Estimated by a model fitted to DFT

beta-Si3N4, C_{N}–C_{i} | ML-estimated HSE06 hybrid DFT (remark: shallow levels aren't counted) | (0/-) charge transition level below the CBM: 2.4 eV
GaN, Mn_{Ga}–Ti_{Ga} | ML-predicted HSE06 hybrid DFT (remark: shallow levels aren't counted) | (2+/+) charge transition level below the CBM: 2.82 eV